rhombohedral K₂₄Ca₂Hf₂MoO₂₁ (No. 148) was studied in ML-HSE06, where its estimated band gap equals 3.31 eV. MgIn2GeN4 (Pmn21) was studied in ML-HSE06, where its estimated band gap equals 2.16 eV. Within ML-HSE06, orthorhombic GaScWO₆ (No. 33) is found to have an estimated band gap of 4.51 eV. Within ML-HSE06, AsBrCl2 (Pca21) is found to have an estimated band gap of 4.27 eV. Within ML-HSE06, orthorhombic Ag₅(AsO₄)F₂ (No. 38) is found to have an estimated band gap of 1.11 eV. cubic K₂Zn₂(SeO₄)₃ (No. 198) was studied in ML-HSE06, where its estimated band gap equals 4.97 eV. cubic Li₂Se (No. 225) was studied in ML-HSE06, where its estimated band gap equals 3.87 eV. cubic Hf₄Pt₇Zn₅ (No. 215) was studied in ML-HSE06, where its estimated band gap equals 0.00 eV. monoclinic TiNbSe₅ (No. 11) was studied in ML-HSE06, where its estimated band gap equals 0.00 eV. hexagonal Ga₂(HPO₃)₃ (No. 176) was studied in ML-HSE06, where its estimated band gap equals 7.28 eV. rhombohedral ScGaO₃ (No. 161) was studied in ML-HSE06, where its estimated band gap equals 5.85 eV. Within ML-HSE06, MoH4C8O6 (Cc) is found to have an estimated band gap of 3.34 eV. Within ML-HSE06, triclinic CaIn₃Ag₂BiS₆O₂ (No. 1) is found to have an estimated band gap of 1.98 eV. Within ML-HSE06, monoclinic Zn₂SnSe₃ (No. 15) is found to have an estimated band gap of 1.60 eV. trigonal MnCrTeO₆ (No. 164) was studied in ML-G0W0 with spin-orbit coupling, where its estimated band gap equals 1.62 eV. Within ML-HSE06, orthorhombic CuAuCoS₄ (No. 74) is found to have an estimated band gap of 0.00 eV.